Within ML-r2SCAN+rVV10, a neutral missing S atom in germanium disulphide (GeS2) [P21/c, No. 14] (S-rich conditions) is found to have an energy of formation of 1.3 eV. A neutral Hg vacancy in HgZnTe2 [I-42d] (Hg-rich) was studied in ML-r2SCAN+rVV10, where its energy of formation equals 1.4 eV. A neutral missing W atom in tungsten sulfide (W7S22) [P1, No. 1] (W-rich conditions) was studied in ML-r2SCAN+rVV10, where its energy of formation equals 5.3 eV. A neutral missing Te atom in K2GeTe4 [P21/c, No. 14] (Te-rich conditions) was studied in ML-r2SCAN+rVV10, where its energy of formation equals 0.6 eV. Within ML-r²SCAN, a neutral Br vacancy in NaTa3Br5 [Cmcm] (Br-rich) is found to have an energy of formation of 3.0 eV. Within ML-r2SCAN+rVV10, a neutral missing Sn atom in strontium tin sulfide (Sr2SnS4) [Pnma, No. 62] (Sn-rich conditions) is found to have an energy of formation of 4.2 eV. Within ML-r²SCAN, a neutral missing N atom in yttrium scandium nitride (Y2ScN3) [C2/c, No. 15] (N-rich conditions) is found to have an energy of formation of 3.1 eV. A neutral Si vacancy in TiNbSi4 [F222] (Si-rich) was studied in ML-r²SCAN, where its energy of formation equals 2.3 eV. A neutral Ga vacancy in Ca3Al2Zn3Ga2As8 [P-1] (Ga-rich) was studied in ML-r2SCAN+rVV10, where its energy of formation equals 2.3 eV. A neutral missing Al atom in scandium iron aluminum boride (Sc2Fe5AlB2) [P4/mbm, No. 127] (Al-rich conditions) was studied in ML-r²SCAN, where its energy of formation equals 2.8 eV. Within ML-r2SCANh, a neutral missing N atom in molybdenum aluminum nitride (Mo3AlN) [Cmcm, No. 63] (N-rich conditions) is found to have an energy of formation of 1.6 eV. Within ML-r2SCAN+U, a neutral missing Co atom in cobalt iridium oxide (Co2IrO4) [P-3m1, No. 164] (Co-rich conditions) is found to have an energy of formation of 2.2 eV. Within ML-r²SCAN, a neutral missing Li atom in LiSb3O8 [P21/c, No. 14] (Li-rich conditions) is found to have an energy of formation of 6.1 eV. Within ML-r²SCAN, a neutral missing O atom in LaSbP4O14 [Pna21, No. 33] (O-rich conditions) is found to have an energy of formation of 3.4 eV. Within ML-r2SCAN+rVV10, a neutral Ge vacancy in Ge2Se5 [I41cd] (Ge-rich) is found to have an energy of formation of 1.7 eV. A neutral missing S atom in Sn2Y3Rb3Ge2S12 [P-1, No. 2] (S-rich conditions) was studied in ML-r²SCAN, where its energy of formation equals 1.9 eV. Within ML-r²SCAN, a neutral missing Ag atom in silver indium disulfide (AgInS2) [P-4m2, No. 115] (Ag-rich conditions) is found to have an energy of formation of 0.9 eV. Within ML-r²SCAN, a neutral missing Co atom in intermetallic AlFe31Co6Tc2 [Cmcm, No. 63] (Co-rich conditions) is found to have an energy of formation of 2.0 eV. Within ML-r²SCAN, a neutral missing N atom in cadmium scandium titanium nitride (CdScTi2N2) [P63/mmc, No. 194] (N-rich conditions) is found to have an energy of formation of 4.7 eV. A neutral missing Ag atom in silver phosphide (AgP10) [P-1, No. 2] (Ag-rich conditions) was studied in ML-r2SCAN+rVV10, where its energy of formation equals 1.1 eV. A neutral missing Te atom in Mg2Li2CsSiTe5 [P-1, No. 2] (Te-rich conditions) was studied in ML-HSE06+D3, where its energy of formation equals 2.1 eV. Within ML-r²SCAN, a neutral missing Se atom in strontium actinium selenide (SrAc5Se8) [I-4, No. 82] (Se-rich conditions) is found to have an energy of formation of 4.4 eV. Within ML-r²SCAN, a neutral missing O atom in scandium zirconium tantalum oxide (ScZr2TaO) [P4/mmm, No. 123] (O-rich conditions) is found to have an energy of formation of 6.5 eV. A neutral missing Nd atom in intermetallic Nd2Ir3Nb9 [Cmcm, No. 63] (Nd-rich conditions) was studied in ML-r²SCAN, where its energy of formation equals 3.6 eV. A neutral missing Sn atom in lanthanum tin silicide (La3SnSi) [I4/mcm, No. 140] (Sn-rich conditions) was studied in ML-DFT-LDA, where its energy of formation equals 3.3 eV. A neutral missing Mo atom in yttrium molybdenum boride (YMoB4) [Pbam, No. 55] (Mo-rich conditions) was studied in ML-r2SCAN+rVV10, where its energy of formation equals 4.3 eV. A neutral missing Ru atom in intermetallic TaRu [Fm-3m, No. 225] (Ru-rich conditions) was studied in ML-r²SCAN, where its energy of formation equals 1.1 eV. A neutral missing S atom in Ga4SbS8 [Cm, No. 8] (S-rich conditions) was studied in ML-r2SCAN+D4, where its energy of formation equals 0.4 eV. A neutral missing P atom in calcium silver phosphide (CaAgP) [P63mc, No. 186] (P-rich conditions) was studied in ML-r2SCAN+rVV10, where its energy of formation equals 3.1 eV. Within ML-r²SCAN, a neutral Sr vacancy in Sr6Ge [P-62m] (Sr-rich) is found to have an energy of formation of 0.8 eV. A neutral missing Os atom in intermetallic Ac7Os3 [P63mc, No. 186] (Os-rich conditions) was studied in ML-r²SCAN, where its energy of formation equals 0.5 eV. A neutral missing Mg atom in intermetallic CoRh4Mg3 [I4/mmm, No. 139] (Mg-rich conditions) was studied in ML-r²SCAN, where its energy of formation equals 3.1 eV.